Machine-learning estimates, not calculations

Cr(110) coating on CeO2(110) (fluorite type) | surrogate r2SCAN+rVV10 (remark: this method failed a lab check: a work of adhesion's change between two substrates) | W_sep: 2.74 J m-2